Estimates for ideal, clean interfaces

* pyrochlore Bi2Ru2O7(111)/enargite Cu3AsS4(010): ML-predicted r2SCAN+rVV10 (remark: this method failed a lab check: work of separation) work of separation 1.1 J/m²
* Pb(001) on TiO2(100) (rutile structure): ML-predicted r2SCAN+rVV10 (remark: this method failed a lab check: a work of adhesion's change between two substrates) work of separation 0.4 J/m²